# Approximate values from a learned model for materials that may not exist (not calculations)

ML-r2SCAN gives orthorhombic Al₃CuRh₄ (Pmmm) an imaginary dielectric function ε2 (interband only) at 0.75 eV of 30.9. ML-r2SCAN+rVV10 gives monoclinic Sr₂Si₂Bi₃ (C2/m) an imaginary dielectric function ε2 (interband only) at 0.75 eV of 13.6. ML-r2SCAN gives Ti2Ga (I4/mmm) an imaginary dielectric function ε2 (interband only) at 0.75 eV of 30.7. ML-r2SCAN predicts that Pd2PtLa2 (R-3m) has an imaginary dielectric function ε2 (interband only) at 0.75 eV of 29.8.